| formula | theory | remark | formation energy [eV/atom] |
|---|---|---|---|
| amorphous Ge37In7Se56 | ML-r²SCAN+rVV10 | a learned potential made the glass | -0.22 |
| amorphous Ca50Hf50 oxynitride with 16% N | ML-r²SCAN+rVV10 | a learned potential made the glass | -3.16 |